Machine-learning estimates for materials that may not exist.

When Si<sub>0.85</sub>Sc<sub>0.15</sub>O<sub>1.35</sub>N<sub>0.38</sub> glass is calculated with ML-DFT-r2SCAN (remark: a learned potential made the glass), the formation energy is -2.53 eV/atom.
We ran ML-r2SCAN+D3 on Si<sub>19</sub>As<sub>7</sub>Te<sub>74</sub> glass (at.%) (remark: a learned potential made the glass) and found that its formation energy is 0.06 eV/atom.
We ran ML-r2SCAN+D3 on amorphous Se13As9S78 (remark: a learned potential made the glass) and found that its formation energy is 0.03 eV/atom.
We ran ML-r2SCAN+D3 on Si<sub>42</sub>Te<sub>54</sub>Se<sub>4</sub> glass (at.%) (remark: a learned potential made the glass) and found that its formation energy is -0.01 eV/atom.
We ran ML-r2SCAN+D3 on amorphous As42Si10Se48 (remark: a learned potential made the glass) and found that its formation energy is -0.09 eV/atom.
When amorphous Al42Ta29Si29 oxide is calculated with ML-DFT-r2SCAN (remark: a learned potential made the glass), the formation energy is -2.99 eV/atom.
We ran ML-DFT-r2SCAN on (SiO<sub>2</sub>)<sub>0.791</sub>(Sc<sub>2</sub>O<sub>3</sub>)<sub>0.122</sub>(Y<sub>2</sub>O<sub>3</sub>)<sub>0.041</sub>(MgO)<sub>0.047</sub> glass (remark: a learned potential made the glass) and found that its formation energy is -3.11 eV/atom.
When Ge<sub>92</sub>Sb<sub>8</sub> glass (at.%) is calculated with ML-r2SCAN+D3 (remark: a learned potential made the glass), the formation energy is -0.11 eV/atom.
When Ge<sub>9</sub>Si<sub>14</sub>Se<sub>63</sub>S<sub>14</sub> glass (at.%) is calculated with ML-r2SCAN+D3 (remark: a learned potential made the glass), the formation energy is -0.23 eV/atom.
When (SiO<sub>2</sub>)<sub>0.576</sub>(TiO<sub>2</sub>)<sub>0.337</sub>(Sc<sub>2</sub>O<sub>3</sub>)<sub>0.087</sub> glass is calculated with ML-DFT-r2SCAN (remark: a learned potential made the glass), the formation energy is -3.05 eV/atom.
When amorphous Ta oxynitride with 20% N is calculated with ML-DFT-r2SCAN (remark: a learned potential made the glass), the formation energy is -2.37 eV/atom.
We ran ML-r2SCAN+D3 on Ge<sub>10</sub>Sb<sub>24</sub>Te<sub>66</sub> glass (at.%) (remark: a learned potential made the glass) and found that its formation energy is 0.02 eV/atom.
We ran ML-DFT-r2SCAN on (SiO<sub>2</sub>)<sub>0.559</sub>(La<sub>2</sub>O<sub>3</sub>)<sub>0.242</sub>(TiO<sub>2</sub>)<sub>0.199</sub> glass (remark: a learned potential made the glass) and found that its formation energy is -3.31 eV/atom.
We ran ML-r2SCAN+D3 on Ga<sub>6</sub>Ge<sub>9</sub>Si<sub>6</sub>Se<sub>79</sub> glass (at.%) (remark: a learned potential made the glass) and found that its formation energy is -0.16 eV/atom.
When amorphous Si61Mg18N15Ti6 oxide is calculated with ML-DFT-r2SCAN (remark: a learned potential made the glass), the formation energy is -2.80 eV/atom.
When amorphous As22Ga5Se73 is calculated with ML-r2SCAN+D3 (remark: a learned potential made the glass), the formation energy is -0.04 eV/atom.
We ran ML-DFT-r2SCAN on (SiO<sub>2</sub>)<sub>0.701</sub>(La<sub>2</sub>O<sub>3</sub>)<sub>0.234</sub>(Ta<sub>2</sub>O<sub>5</sub>)<sub>0.065</sub> glass (remark: a learned potential made the glass) and found that its formation energy is -3.24 eV/atom.
When Mg<sub>0.61</sub>Ga<sub>0.39</sub>O<sub>0.67</sub>N<sub>0.35</sub> glass is calculated with ML-DFT-r2SCAN (remark: a learned potential made the glass), the formation energy is -1.90 eV/atom.
When amorphous La62Si30Y8 oxide is calculated with ML-DFT-r2SCAN (remark: a learned potential made the glass), the formation energy is -3.47 eV/atom.
When Si<sub>50</sub>As<sub>19</sub>Sb<sub>31</sub> glass (at.%) is calculated with ML-r2SCAN+D3 (remark: a learned potential made the glass), the formation energy is -0.08 eV/atom.
We ran ML-DFT-r2SCAN on (SiO<sub>2</sub>)<sub>0.788</sub>(Ta<sub>2</sub>O<sub>5</sub>)<sub>0.176</sub>(La<sub>2</sub>O<sub>3</sub>)<sub>0.036</sub> glass (remark: a learned potential made the glass) and found that its formation energy is -2.98 eV/atom.
We ran ML-DFT-r2SCAN on amorphous Al62La23Si11Ti4 oxide (remark: a learned potential made the glass) and found that its formation energy is -3.28 eV/atom.
When As<sub>4</sub>Sb<sub>8</sub>Te<sub>88</sub> glass (at.%) is calculated with ML-r2SCAN+D3 (remark: a learned potential made the glass), the formation energy is 0.09 eV/atom.
When (SiO<sub>2</sub>)<sub>0.534</sub>(MgO)<sub>0.419</sub>(Al<sub>2</sub>O<sub>3</sub>)<sub>0.047</sub> glass is calculated with ML-DFT-r2SCAN (remark: a learned potential made the glass), the formation energy is -2.94 eV/atom.
When Ge<sub>22</sub>As<sub>4</sub>Te<sub>49</sub>S<sub>25</sub> glass (at.%) is calculated with ML-r2SCAN+D3 (remark: a learned potential made the glass), the formation energy is -0.03 eV/atom.
We ran ML-DFT-r2SCAN on (SiO<sub>2</sub>)<sub>0.476</sub>(Al<sub>2</sub>O<sub>3</sub>)<sub>0.224</sub>(Sc<sub>2</sub>O<sub>3</sub>)<sub>0.175</sub>(MgO)<sub>0.126</sub> glass (remark: a learned potential made the glass) and found that its formation energy is -3.17 eV/atom.
We ran ML-r2SCAN+D3 on Ga<sub>28</sub>Ge<sub>11</sub>Sb<sub>2</sub>S<sub>59</sub> glass (at.%) (remark: a learned potential made the glass) and found that its formation energy is -0.56 eV/atom.
When amorphous Al17Ge6S63Se14 is calculated with ML-r2SCAN+D3 (remark: a learned potential made the glass), the formation energy is -0.39 eV/atom.
When amorphous Y52Si33Al15 oxide is calculated with ML-DFT-r2SCAN (remark: a learned potential made the glass), the formation energy is -3.43 eV/atom.
We ran ML-DFT-r2SCAN on amorphous Mg47As42Ta11 oxynitride with 35% N (remark: a learned potential made the glass) and found that its formation energy is -1.91 eV/atom.
When non-crystalline SiTaON (28.1 at.% Si, 5.4 at.% Ta, 60.6 at.% O and 6 at.% N) is calculated with ML-DFT-r2SCAN (remark: a learned potential made the glass), the formation energy is -2.70 eV/atom.
We ran ML-DFT-r2SCAN on (SiO<sub>2</sub>)<sub>0.667</sub>(Y<sub>2</sub>O<sub>3</sub>)<sub>0.273</sub>(Sc<sub>2</sub>O<sub>3</sub>)<sub>0.06</sub> glass (remark: a learned potential made the glass) and found that its formation energy is -3.36 eV/atom.